Estimated by a model fitted to DFT

ML-DFT-HSE06 predicts that the Li–N complex (Li_{i}–N_{i}) in monoclinic HfO2 (remark: shallow levels aren't counted) has a transition level above valence band (+3/+2) of 1.79 eV.